SnPd₂Ge₂B (Pca2₁), (010) slab by ML-RPBE → RPBE adsorption energy of S -0.26 eV
sodium lanthanum tungstate (P2), (001) slab by an ML model of the study of adsorption in HSE06 (starting from r2SCAN's structures) → ΔE_F* (HSE06) 1.96 eV
VPdS₂ (P6̄m2), (202̄1) slab by ML-r²SCAN → ΔE_O* (r2SCAN) -0.56 eV
V₂Ti₂C₃ (C2/m), (021) slab by ML-RPBE → RPBE adsorption energy of N -1.99 eV